Surrogate-model predictions for known or invented materials (not first-principles results):

| Formula | Space group | Method | Remark | Result |
|---|---|---|---|---|
| Zr3In on GaN(0001) | - | ML-r2SCAN with HSE06 band edges | this method failed a lab check | Schottky barrier Φn 0.91 eV |
| amorphous La70Ti24Y6 oxide | - | ML-r2SCAN+rVV10 | a learned potential made the glass | modulus of elasticity 87 GPa |
| Ti₄Ca₃(107) surface | I4/mmm | ML-r2SCAN | - | workfunction 3.06 eV |
| Sr₀.₅Pb₀.₅Hf₀.₂₅Sn₀.₇₅O₃–Sr₀.₅Pb₀.₅SnO₃ heterointerface, coherently strained to (001)-oriented NdScO₃ | - | an ML model of a dielectric-dependent hybrid + SOC | this method failed a lab check | ΔEc (Sr₀.₅Pb₀.₅SnO₃ relative to Sr₀.₅Pb₀.₅Hf₀.₂₅Sn₀.₇₅O₃) -0.99 eV |